| crystal | method | remark | contact angle [degrees] |
|---|---|---|---|
| zinc blende-structured silicon carbide (110) covered by molybdenum(110) | ML-r²SCAN+rVV10 | this method failed a lab check | 77 |
| yttrium disilicate (110) covered by silver(111) | ML-r²SCAN+rVV10 | this method failed a lab check | 116 |
| Sc(0001) on AlN(10−10) (wurtzite structure) | ML-r²SCAN+rVV10 | this method failed a lab check | 28 |
| molybdenum monocarbide (10−10) covered by palladium(001) | ML-r²SCAN+rVV10 | this method failed a lab check | 0 |
| Na(110) on YF3(001) (β-YF3 structure) | ML-r²SCAN+rVV10 | this method failed a lab check | 22 |
| lithium chloride (001) covered by barium(110) | ML-r²SCAN+rVV10 | this method failed a lab check | 112 |
| rock salt-structured tantalum nitride (001) covered by cadmium(0001) | ML-r²SCAN+rVV10 | this method failed a lab check | 1 |
| Mg(0001) on NbSi2(11−21) (C40 structure) | ML-r²SCAN+rVV10 | this method failed a lab check | 0 |
| Ti-terminated titanium silicon carbide (0001) covered by cadmium(0001) | ML-r²SCAN+rVV10 | this method failed a lab check | 0 |
| ruthenium dioxide (101) covered by indium(101) | ML-r²SCAN+rVV10 | this method failed a lab check | 0 |
| strontium hafnate (001) covered by lithium(110) | ML-r²SCAN+rVV10 | this method failed a lab check | 0 |
| diplatinum silicide (112) covered by Cu3Au(111) | ML-r²SCAN+rVV10 | this method failed a lab check | 38 |
| rhodium silicide (001) covered by platinum(001) | ML-r²SCAN+rVV10 | this method failed a lab check | 50 |
| Ga-terminated Ti2GaC(0001) covered by lead(001) | ML-r²SCAN+rVV10 | this method failed a lab check | 0 |
| Sr-terminated SrVO3(001) covered by nickel(111) | ML-r²SCAN+rVV10 | this method failed a lab check | 119 |
| C49-structured titanium disilicide (111) covered by CuZn(110) | ML-r²SCAN+rVV10 | this method failed a lab check | 67 |
| Mo-terminated molybdenum monocarbide (0001) covered by calcium(001) | ML-r²SCAN+rVV10 | this method failed a lab check | 0 |
| Co(0001) on B-ended Ta2B(001) (CuAl2 structure) | ML-r²SCAN+rVV10 | this method failed a lab check | 25 |
| Pt3Sn(111) on TiO2(001) (anatase structure) | ML-r²SCAN+rVV10 | this method failed a lab check | 116 |
| aluminum fluoride (11−20) covered by cerium(001) | ML-r²SCAN+rVV10 | this method failed a lab check | 112 |
| yttrium monosilicide (111) covered by cobalt aluminide (110) | ML-r²SCAN+rVV10 | this method failed a lab check | 90 |
| lithium gallate (100) covered by titanium aluminide (101) | ML-r²SCAN+rVV10 | this method failed a lab check | 77 |
| hafnium disilicide (101) covered by potassium(110) | ML-r²SCAN+rVV10 | this method failed a lab check | 0 |
| Sr(111) on MgAl2O4(001) (spinel structure) | ML-r²SCAN+rVV10 | this method failed a lab check | 62 |